These calculated values have been blurred a little, so none is exact

Within approximate DFT-r2SCAN, vacancy-assisted diffusion of substitutional Ca on Ga sites in hexagonal GaN in P63mc (wurtzite, net charge -4) (remark: The guest and the vacancy have formal charges of one sign, so they may repel, and be kept together only by the definition) is found to have a migration barrier (within the (0 0 1) plane) of 2.75 eV.
Within approximate DFT-HSE06, C on N's site next to Si on B's site in BN in F-43m is found to have a binding energy (positive if they attract) (Fermi level at the conduction band's bottom) of 0.7 eV.
Within approximate DFT-HSE06, Vac_{In}–Be_{Ga} in CuAu-type GaInAs2 (alloy in an ordered configuration) (remark: Be_Ga–v_In can rearrange into a lower defect; v_In can rearrange into a lower defect) is found to have a binding energy (positive if they attract) (Be_Ga(-1) + v_In(-1) → Be_Ga–v_In(-2)) of -0.28 eV.
Interstitial As diffusion in cubic C in Fd-3m (diamond-cubic, singly negative) was studied in approximate DFT-HSE06 (remark: The program warned of excitonic_instability at the lowest form or on the highest hop, so an electronic state may not be the lowest; At the highest saddle the closed shell isn't the lowest electronic state; If the spin changes on the way, to 2 unpaired electrons, the barrier in r2SCAN could be as low as 7.31 eV; If the spin changes on the way, to 2 unpaired electrons, the barrier in HSE06 could be as low as 7.57 eV), where its migration barrier (in all three dimensions) equals 8.51 eV.